Rough figures, taken from calculations and perturbed at random

Task: estimate the approximate DFT-HSE06 result for Nb on Hf's site next to Y on Hf's site in monoclinic HfO2 (P21/c).
Answer: (0/+) donor level above the valence band 0.65 eV

Q: What does approximate DFT-HSE06 give for the vacancy-Mg pair (V_Al–Mg_Al) in α-alumina (No. 167) (remark: Mg_Al–v_Al(-4) may not be converged; Mg_Al–v_Al can rearrange into a lower defect)?
A: The (4-/3-) transition level above the valence band is 2.74 eV.

Q: What does approximate DFT-HSE06 give for C on B's site next to C on N's site in h-BN (P63/mmc)?
A: The (-/0) acceptor level above the valence band is 5.42 eV.